| compound | space group | method | result |
|---|---|---|---|
| BaGaGeH | P3m1 | ML-r2SCAN | hole Fröhlich coupling constant 0.258 |
| SiNi20Pd3 | P4/m | ML-r2SCAN | interband part of Im ε(ω) at a photon energy of 0.5 eV 107 |